Values estimated by a neural network for known or invented materials (not simulated directly).

cesium fluoborate (CsBF₄) [Pnma], fluorine interstitial | ML-DD-RSH-CAM (remark: further charges may be stable) | E(0/-) - E_VBM 5.7 eV
beryllium dichloride (BeCl₂) [Ibam], scandium atom occupying a beryllium lattice site | ML-r2SCAN+rVV10 with HSE06 band edges (remark: further charges may be stable) | E(0/-) - E_VBM 6.7 eV
ordered inverse spinel dizinc stannate [P4₁22], lithium atom occupying a zinc lattice site | ML-DD-RSH-CAM (remark: further charges may be stable) | E(0/-) - E_VBM 1.9 eV
Nd2BeO4 [Pna21], O vacancy | ML-HSE06 (remark: further charges may be stable; 4f levels left out) | E(0/-) - E_VBM 5.0 eV
LiGeSnAs₃ [Cm], arsenic vacancy | ML-HSE06 (remark: further charges may be stable) | E(0/-) - E_VBM 0.2 eV
SrRhH₅ [Pbcm], hydrogen vacancy | ML-r2SCAN+rVV10 with HSE06 band edges (remark: further charges may be stable) | E(0/-) - E_VBM 2.4 eV
orthorhombic La₂TiO₅, niobium atom occupying a titanium lattice site | ML-DD-RSH-CAM (remark: further charges may be stable) | E(0/-) - E_VBM 5.7 eV
Sc2(CN2)3 [R-3c], Ti on Sc's site | ML-r2SCAN with HSE06 band edges (remark: further charges may be stable) | E(0/-) - E_VBM 4.0 eV
magnesium metaniobate (MgNb₂O₆) [Pbcn], bromine atom occupying an oxygen lattice site | ML-r2SCAN with HSE06 band edges (remark: further charges may be stable) | E(0/-) - E_VBM 4.1 eV
Sr₂ZnBiP [P2₁/m], iron atom occupying a zinc lattice site | ML-r2SCAN+rVV10 with HSE06 band edges (remark: further charges may be stable) | E(0/-) - E_VBM 0.7 eV
LiMg₂GaTe₄ [I4̄2m], tellurium vacancy | ML-r2SCAN with HSE06 band edges (remark: further charges may be stable) | E(0/-) - E_VBM 2.3 eV
Pb₂(BO₃)Br [P321], nickel atom occupying a boron lattice site | ML-DD-RSH-CAM (remark: further charges may be stable) | E(0/-) - E_VBM 1.3 eV
ZnBe₂Se₃ [Cc], lithium atom occupying a zinc lattice site | ML-DD-RSH-CAM (remark: further charges may be stable) | E(0/-) - E_VBM 0.2 eV
magnesium germanium nitride (MgGeN₂) [R3̄m], oxygen atom occupying a nitrogen lattice site | ML-r2SCAN with HSE06 band edges (remark: further charges may be stable) | E(0/-) - E_VBM 3.5 eV
Ba2SnP2 [P21/c], Ga on P's site | ML-r2SCAN+rVV10 with HSE06 band edges (remark: further charges may be stable) | E(0/-) - E_VBM 0.6 eV
Ce2Zr4S3N6 [R3m], N vacancy | ML-r2SCAN with HSE06 band edges (remark: further charges may be stable) | E(0/-) - E_VBM 1.7 eV
strontium dioxide (SrO₂) [P4₂/mnm], oxygen on the strontium site | ML-r2SCAN with HSE06 band edges (remark: further charges may be stable) | E(0/-) - E_VBM 1.9 eV
Rb₂TeSe₄ [C2/m], selenium vacancy | ML-DD-RSH-CAM (remark: further charges may be stable) | E(0/-) - E_VBM 1.4 eV
CuAlSnS4 [I-4], Cu vacancy | ML-HSE06 (remark: further charges may be stable) | E(0/-) - E_VBM 0.2 eV
Sr₃Lu₃SbHf₂O₁₄ [P321], lithium atom occupying a strontium lattice site | ML-HSE06 (remark: further charges may be stable) | E(0/-) - E_VBM 0.9 eV
Cd₈Te₇Se [F4̄3m], arsenic atom occupying a tellurium lattice site | ML-HSE06 (remark: further charges may be stable) | E(0/-) - E_VBM 0.2 eV
RbCa₂Si₃O₈(OH) [P1̄], aluminum atom occupying a silicon lattice site | ML-HSE06 (remark: further charges may be stable) | E(0/-) - E_VBM 1.1 eV
Mg4Ta3Sb3O19 [P-1], Cs on Mg's site | ML-HSE06 (remark: further charges may be stable) | E(0/-) - E_VBM 1.4 eV
aluminium tetraoxycarbide (Al₄CO₄) [Cmc2₁], magnesium atom occupying an aluminum lattice site | ML-HSE06 (remark: further charges may be stable) | E(0/-) - E_VBM 2.0 eV